{"compound": "Ce2GeO5 (001)", "space_group": "C2/c, monoclinic", "system": "from the bulk band edges", "method": "ML-r²SCAN", "ionization potential (IP) [eV]": 3.64}
{"compound": "FeHfTe", "space_group": "F-43m", "system": "(110) surface, from the bulk band edges", "method": "ML-HSE06", "ionization potential (IP) [eV]": 4.11}
{"compound": "RbMnBr3 (210)", "space_group": "Pm-3m, cubic", "system": "from the bulk band edges", "method": "ML-HSE06", "ionization potential (IP) [eV]": 7.03}
{"compound": "Sr2FeBiO6", "space_group": "P21/c", "system": "(120) surface, from the bulk band edges", "method": "ML-r²SCAN", "ionization potential (IP) [eV]": 5.67}
{"compound": "Sr2CdSbAs (30-1)", "space_group": "P21/m, monoclinic", "system": "from the bulk band edges", "method": "ML-HSE06", "ionization potential (IP) [eV]": 3.59}
{"compound": "C4H16I4Au2O2Pb (010)", "space_group": "P21/c, monoclinic", "system": "from the bulk band edges", "method": "ML-r²SCAN+rVV10", "ionization potential (IP) [eV]": 5.64}
{"compound": "CaSeO3 (001)", "space_group": "P21/c, monoclinic", "system": "from the bulk band edges", "method": "ML-HSE06", "ionization potential (IP) [eV]": 6.77}
{"compound": "Ga2Te3 (100)", "space_group": "Pbcn, orthorhombic", "system": "from the bulk band edges", "method": "ML-r²SCAN", "ionization potential (IP) [eV]": 5.11}
{"compound": "Sr4Li4Er4Te9S3 (110)", "space_group": "C2/c, monoclinic", "system": "from the bulk band edges", "method": "ML-r²SCAN", "remark": "4f levels left out", "ionization potential (IP) [eV]": 5.13}
{"compound": "Ca4B2ON4", "space_group": "Cmce", "system": "(110) surface, from the bulk band edges", "method": "ML-r²SCAN", "ionization potential (IP) [eV]": 4.08}
{"compound": "LuRhO3 (001)", "space_group": "Pnma, orthorhombic", "system": "from the bulk band edges", "method": "ML-r²SCAN", "ionization potential (IP) [eV]": 4.91}
{"compound": "AmTiO3 (001)", "space_group": "Pnma, orthorhombic", "system": "from the bulk band edges", "method": "ML-r²SCAN+U", "ionization potential (IP) [eV]": 2.97}
{"compound": "CdZn4Te4S (100)", "space_group": "Imm2, orthorhombic", "system": "from the bulk band edges", "method": "ML-HSE06", "ionization potential (IP) [eV]": 5.68}
{"compound": "Ba3Ge4P6 (001)", "space_group": "P21/m, monoclinic", "system": "from the bulk band edges", "method": "ML-HSE06", "ionization potential (IP) [eV]": 4.42}
{"compound": "Cs2MgP2S6 (110)", "space_group": "Cm, monoclinic", "system": "from the bulk band edges", "method": "ML-HSE06", "ionization potential (IP) [eV]": 5.69}
{"compound": "SmSeF", "space_group": "P4/nmm", "system": "(001) surface, from the bulk band edges", "method": "ML-r²SCAN", "remark": "4f levels left out", "ionization potential (IP) [eV]": 6.48}
{"compound": "CsSm2CuS4 (010)", "space_group": "Cmcm, orthorhombic", "system": "from the bulk band edges", "method": "ML-HSE06", "remark": "4f levels left out", "ionization potential (IP) [eV]": 2.96}
{"compound": "Sr2(BO3)Br (0001)", "space_group": "P-3m1, trigonal", "system": "from the bulk band edges", "method": "ML-r²SCAN", "ionization potential (IP) [eV]": 6.86}
{"compound": "BeAl2SiN4", "space_group": "I-42m", "system": "(101) surface, from the bulk band edges", "method": "ML-HSE06", "ionization potential (IP) [eV]": 7.22}
{"compound": "TiO(SeO4)", "space_group": "Pnma, orthorhombic", "system": "(101) facet, from the bulk band edges", "method": "ML-HSE06", "ionization potential (IP) [eV]": 9.84}
{"compound": "Li3FeO3", "space_group": "P3m1", "system": "(11-20) surface, from the bulk band edges", "method": "ML-HSE06", "ionization potential (IP) [eV]": 5.78}
{"compound": "SrHfO3", "space_group": "I4/mcm", "system": "(100) surface, from the bulk band edges", "method": "ML-r²SCAN", "ionization potential (IP) [eV]": 6.53}
{"compound": "TlVO3 (100)", "space_group": "Pnma, orthorhombic", "system": "from the bulk band edges", "method": "ML-r²SCAN", "ionization potential (IP) [eV]": 6.70}
{"compound": "CuGa3P2S2 (001)", "space_group": "P-4m2, tetragonal", "system": "from the bulk band edges", "method": "ML-HSE06", "ionization potential (IP) [eV]": 5.44}
{"compound": "Sr3MgThN4 (001)", "space_group": "Pnna, orthorhombic", "system": "from the bulk band edges", "method": "ML-HSE06", "ionization potential (IP) [eV]": 2.40}
{"compound": "HgInPS", "space_group": "R3m", "system": "(11-20) surface, from the bulk band edges", "method": "ML-HSE06", "ionization potential (IP) [eV]": 5.77}
{"compound": "BaGeAs2 (110)", "space_group": "I-42d, tetragonal", "system": "from the bulk band edges", "method": "ML-HSE06", "ionization potential (IP) [eV]": 3.58}
{"compound": "Sr2MnCN4 (11-20)", "space_group": "R-3m, rhombohedral", "system": "from the bulk band edges", "method": "ML-HSE06", "ionization potential (IP) [eV]": 3.43}
{"compound": "CdAu2SnS4", "space_group": "Pmma", "system": "(101) surface, from the bulk band edges", "method": "ML-r²SCAN", "ionization potential (IP) [eV]": 5.73}
{"compound": "NaPbIrI6 (11-22)", "space_group": "P312, trigonal", "system": "from the bulk band edges", "method": "ML-HSE06", "ionization potential (IP) [eV]": 6.21}
{"compound": "Ta7NbSn8O28 (10-14)", "space_group": "R-3c, rhombohedral", "system": "from the bulk band edges", "method": "ML-HSE06", "ionization potential (IP) [eV]": 6.05}
{"compound": "Lu7BiTa8O32 (22-3)", "space_group": "C2, monoclinic", "system": "from the bulk band edges", "method": "ML-HSE06", "ionization potential (IP) [eV]": 7.93}